Surrogate-model predictions

{"compound": "alpha-gallium nitride", "system": "Nᵢ-F_N associate", "method": "surrogate DFT-HSE06", "binding energy for Fermi energy at mid-gap (energy cost of separating the pair) [eV]": 1.64}
{"compound": "c-indium oxide", "system": "Fe_In-Cu_In associate", "method": "surrogate DFT-HSE06", "binding energy for neutral pair from neutral constituents (energy cost of separating the pair) [eV]": 0.28}
{"compound": "ceria (CeO₂)", "space_group": "Fm-3m", "system": "Ta_Ce-Si_Ce associate", "method": "ML-predicted DFT-HSE06", "remark": "shallow levels aren't counted", "(+/2+) defect level above the top of the valence band [eV]": 0.7}
{"compound": "anatase (titanium dioxide)", "system": "S_O-Re_Ti associate", "method": "surrogate DFT-HSE06", "binding energy for Re_Ti³⁺ + S_O⁵⁺ → (Re_Ti-S_O)⁸⁺ (energy cost of separating the pair) [eV]": -1.67}
{"compound": "InGaZnO4", "space_group": "P2/m", "system": "aluminum-for-gallium substitution neighboring a boron-for-zinc substitution, chemically ordered alloy", "method": "surrogate DFT-HSE06", "binding energy for Al_Ga⁰ + B_Zn⁺ → (Al_Ga-B_Zn)⁺ (energy cost of separating the pair) [eV]": 0.03}
{"compound": "rock-salt magnesium oxide", "system": "Fᵢ-S_O associate", "method": "estimated DFT-HSE06", "binding energy for S_O⁰ + Fᵢ⁺ → (S_O-Fᵢ)⁺ (energy cost of separating the pair) [eV]": 2.19}
{"compound": "α-Al2O3", "space_group": "R-3c", "system": "interstitial F next to interstitial K", "method": "estimated DFT-HSE06", "remark": "shallow levels aren't counted", "(2-/0) defect level above the top of the valence band [eV]": 8.02}
{"compound": "baddeleyite (zirconia)", "system": "Cuᵢ-W_Zr associate", "method": "ML-estimated DFT-HSE06", "binding energy for W_Zr⁰ + Cuᵢ⁻ → (W_Zr-Cuᵢ)⁻ (energy cost of separating the pair) [eV]": 0.62}
{"compound": "4H-silicon carbide", "space_group": "P6₃mc", "system": "Mnᵢ-Cl_Si associate", "method": "ML-DFT-HSE06", "remark": "shallow levels aren't counted", "(3+/4+) defect level above the top of the valence band [eV]": 0.14}
{"compound": "molybdenite (molybdenum disulfide)", "space_group": "P6₃/mmc", "system": "Kᵢ-Re_Mo associate", "method": "ML-estimated DFT-HSE06", "binding energy for Fermi energy at the valence band edge (energy cost of separating the pair) [eV]": -0.43}
{"compound": "ZnO", "space_group": "P63mc", "system": "Mo migration by the interstitial mechanism, wurtzite, charge +4", "method": "ML-DFT-r2SCAN", "migration barrier [eV]": 1.36}
{"compound": "baddeleyite-type hafnium oxide", "system": "Ta_Hf-Ag_Hf associate", "method": "ML-estimated DFT-HSE06", "remark": "shallow levels aren't counted", "(2-/-) defect level above the top of the valence band [eV]": 1.79}
{"compound": "beta-gallium oxide", "system": "Li_Ga-La_Ga associate", "method": "ML-DFT-HSE06", "binding energy for Fermi energy at mid-gap (energy cost of separating the pair) [eV]": 0.31}
{"compound": "zinc-blende ZnS", "space_group": "F-43m", "system": "Zr_Zn-Ge_Zn associate", "method": "ML-DFT-HSE06", "remark": "shallow levels aren't counted", "(0/+) defect level above the top of the valence band [eV]": 2.29}
{"compound": "h-boron nitride", "space_group": "P6₃/mmc", "system": "Cl_N-Cl_N associate", "method": "ML-estimated DFT-HSE06", "binding energy for neutral pair from neutral constituents (energy cost of separating the pair) [eV]": 1.16}
{"compound": "zinc-blende gallium arsenide", "space_group": "F-43m", "system": "Be_Ga-Al_Ga associate", "method": "estimated DFT-HSE06", "binding energy for Fermi energy at mid-gap (energy cost of separating the pair) [eV]": -0.02}
{"compound": "α-beryllium oxide", "system": "La_Be-Cl_O associate", "method": "estimated DFT-HSE06", "binding energy for Cl_O⁺ + La_Be⁻ → (Cl_O-La_Be)⁰ (energy cost of separating the pair) [eV]": 2.52}
{"compound": "β-Si3N4", "space_group": "P63/m", "system": "Ga on Si's site next to La on Si's site", "method": "ML-DFT-HSE06", "binding energy for Fermi energy at mid-gap (energy cost of separating the pair) [eV]": -0.68}
{"compound": "sphalerite-type cadmium telluride", "system": "Fᵢ-Cuᵢ associate", "method": "ML-DFT-HSE06", "binding energy for Fermi energy at the conduction band edge (energy cost of separating the pair) [eV]": 0.44}
{"compound": "InGaAs2", "space_group": "P-4m2", "system": "Si migration by the interstitial mechanism, ordered zinc-blende, charge 0", "method": "estimated DFT-r2SCAN", "migration barrier [eV]": 0.57}
{"compound": "zircon (ZrSiO₄)", "system": "Sc_Zr-Ge_Si associate", "method": "ML-predicted DFT-HSE06", "binding energy for Ge_Si⁰ + Sc_Zr⁰ → (Ge_Si-Sc_Zr)⁰ (energy cost of separating the pair) [eV]": 0.14}
{"compound": "fluorite-type calcium fluoride", "space_group": "Fm-3m", "system": "Asᵢ diffusion, triply positive", "method": "ML-predicted DFT-r2SCAN", "migration barrier [eV]": 2.01}
{"compound": "zinc-blende ZnSe", "space_group": "F-43m", "system": "Geᵢ diffusion, doubly negative", "method": "ML-estimated DFT-r2SCAN", "migration barrier [eV]": 0.94}
{"compound": "rutile SnO2", "space_group": "P42/mnm", "system": "Sc on Sn's site next to Sc on Sn's site", "method": "ML-DFT-HSE06", "remark": "shallow levels aren't counted", "(-/0) defect level below the bottom of the conduction band [eV]": 1.63}
{"compound": "3C-gallium phosphide", "system": "Li_Ga-Ca_Ga associate", "method": "ML-DFT-HSE06", "binding energy for neutral pair from neutral constituents (energy cost of separating the pair) [eV]": 0.62}
{"compound": "hexagonal lanthanum oxide", "system": "vanadium interstitial neighboring a vanadium interstitial", "method": "surrogate DFT-HSE06", "binding energy for vanadiumᵢ⁺ + vanadiumᵢ⁺ → (vanadiumᵢ-vanadiumᵢ)²⁺ (energy cost of separating the pair) [eV]": 0.84}
{"compound": "cubic zinc telluride", "system": "Mg_Zn-Cl_Te associate", "method": "ML-DFT-HSE06", "binding energy for neutral pair from neutral constituents (energy cost of separating the pair) [eV]": 0.41}
{"compound": "rhombohedral perovskite lanthanum aluminate", "system": "Si_Al-B_La associate", "method": "ML-DFT-HSE06", "remark": "shallow levels aren't counted", "(+/2+) defect level above the top of the valence band [eV]": 0.37}
{"compound": "HZO", "space_group": "Pc", "system": "S_O-Li_Zr associate, ordered alloy phase", "method": "ML-predicted DFT-HSE06", "binding energy for neutral pair from neutral constituents (energy cost of separating the pair) [eV]": 4.37}
{"compound": "orthorhombic disilicon dinitride oxide", "space_group": "Cmc2₁", "system": "Pᵢ diffusion, net charge 0", "method": "surrogate DFT-HSE06", "migration barrier [eV]": 0.99}
{"compound": "zinc-blende SiGe", "space_group": "F-43m", "system": "K on Si's site next to P on Si's site, an ordered alloy", "method": "ML-predicted DFT-HSE06", "remark": "shallow levels aren't counted", "(-/0) defect level above the top of the valence band [eV]": 0.62}
{"compound": "alpha-quartz SiO2", "space_group": "P3221", "system": "Mg on Si's site next to Te on O's site", "method": "ML-predicted DFT-HSE06", "remark": "shallow levels aren't counted", "(2-/-) defect level below the bottom of the conduction band [eV]": 2.73}